# Learned estimates of DFT results for real and hypothetical materials (not first-principles results)

[ML-r2SCAN] CuIn3Pt4 [Im-3m]: interband ε2 (1.5 eV) = 11
[ML-r2SCAN] SrGa2 (strontium digallide) [C2/m]: interband ε2 (1.5 eV) = 21
[ML-r2SCAN+rVV10] Ba4Ge2Cu5 [P2/m]: interband ε2 (1.5 eV) = 17
[ML-r2SCAN] CuScU [P-62m]: interband ε2 (1.5 eV) = 34